Estimates, from a fitted model

# ML-estimated Debye temperature [K]; ML-estimated tensile modulus [GPa]
BaAl2Sn5 (I4/mmm, No. 139) 205, 53
YAl13 446, 110
Be2SnO4 670, 260
TaSbRu2 276, 220
LuPS 344, 150
Ba0.69Sr1.31Cu2CoS2O2 268, 100
Sr3ZnSnO6 (R-3c, No. 167) 399, 150
Ni2PSe 315, 120
LiAl4ZnSb3As2 293, 77
PtGaW4 307, 290
TbCoCd 230, 90
Cu0.01Pd0.99 277, 130
ZrInIr 249, 150
EuMnCo2Si3 396, 190
LaZn2As2 292, 100
Hf4Re2Te8 174, 66
W5SiIn2 294, 250
SrZnAsF 323, 80
Fe5Zn4Ge 369, 150
HfTiMnNbV (Im-3m) 297, 140
Ce0.04Gd0.96B4 (P4/mbm, No. 127) 677, 310
Ba2AlNbO6 518, 260
Sr2Mn3P2O2 309, 120
GaH6BrO4 305, 32
Tb3KAs5 237, 79
CeVSn3 (P63/mmc, No. 194) 223, 100
Mn5Si0.26P0.74B2 582, 280
Cr4SiTe3 242, 77
CdIr3C (Pm-3m, No. 221) 282, 250
LuCd0.394Sb1.576 205, 75
Sr2MnZn2Sb2Se2 205, 61
Co41Ir8 401, 250